Machine-learning estimates, not calculations

estimated r²SCAN+rVV10 gives P63/mmc InGaO3(0001) on F-43m CdS(110) a work of interfacial separation of 1.15 J m-2.